Neural-network predictions (not first-principles results):

[ML-HSE06 with spin–orbit coupling] Hg0.5625Zn0.125Mg0.3125Se0.625Te0.375/In0.5Al0.1875Ga0.3125As0.5Sb0.5 heterostructure on a (001) InP substrate (remark: this method failed a lab check): hole barrier from the first layer into the second = -0.57 eV